Rough figures, taken from calculations and perturbed at random.

Question: For the N_O-Ta_Hf complex in hafnium oxide (#29) (remark: some electrons of N_O–Ta_Hf(-3) may be the host's own), what is the metastable (2−/3−) defect level above the top of the valence band in approximate HSE06? Answer: about 5.22 eV.
Evaluating the E_seg per defect for a Σ9(221) GB in molybdenum containing a monovacancy at the large-volume site with approximate r2SCAN gives about -0.24 eV.
Density functional theory with approximate HSE06 puts the partition energy E_part (in AlN − in GaN) for the Si-on-Al or Si-on-Ga substitutional defect at the interface of AlN on (0001) GaN (2.85×10¹⁴ per cm²) at 0.61 eV.
The predicted association energy (neutral defects, energy cost of separating the pair) for C on O's site next to interstitial H in HfO2 (Pca21), using approximate HSE06, is about 4.10 eV.
